Ni$_{6}$Se$_{5}$ in C2/m / ML-r2SCAN+rVV10 / bulk modulus B: 102 GPa